## BeCd₃Te₂S₂ (C2)
ML-r²SCAN+rVV10 results
average linear thermal expansion coefficient at room temperature: 6.3 ×10⁻⁶ K⁻¹

## Na3In(PO4)2 (C2/m)
ML-r2SCAN meta-GGA results
predicted band gap E_g: 4.33 eV

## cesium copper gallium iodide Cs₂CuGaI₆ (Pm)
ML-r²SCAN and r²SCAN+rVV10 results
optical permittivity ε_opt: 3.97

## RbHgGaSe3 (P21/c), temperature: 300
ML-r2SCAN meta-GGA results
mean κ_lat at room temperature with no phonon–isotope scattering (r2SCAN phonon BTE): 0.36 W/m·K

## iridium tin oxide IrSn₃O₈ (P2/m), (201̄) slab
ML-r2SCAN meta-GGA results
ionization potential (IP): 6.66 eV

## AuAl2 on Si(001), with segregated As
ML-r²SCAN with HSE06 band edges results
remark: this method failed a lab check
Φ_Bn: 0.48 eV

## Cs6Ti2S7 (F-43m), (210) surface
ML-r2SCAN meta-GGA results
ionization potential (IP): 3.77 eV

## Ca2VO4 (P21/c)
ML-r²SCAN+U results
remark: without LO-TO splitting
maximum zone-center phonon frequency (no LO-TO splitting): 797 cm^-1